Values estimated by a neural network for real and hypothetical materials (not calculations).

formula  symmetry  functional  room-temperature resistivity [μΩ·cm]
Ga₃Ge  Fm3̄m, #225  ML-r²SCAN  11
Nb2AlCuS6  Cm  ML-r²SCAN  112
Mn₂Sn₂Y  C2/m, #12  ML-GGA-PBEsol  131
AuLaTl  P6̄2m, #189  ML-PBEsol+SOC  58